Approximate values from a learned model for possibly hypothetical materials (not calculations).

| Crystal | Space group | Case | Theory | Result |
|---|---|---|---|---|
| Cu4Ag2B6Te3Se3S6 | P-421m | (001) surface, from the bulk band edges | ML-HSE06 | ionisation energy 5.00 eV |
| rhombohedral Tl$_{6}$PoO$_{6}$ | R-3, No. 148 | - | ML-r2SCAN | formation energy from the elements -0.81 eV/atom |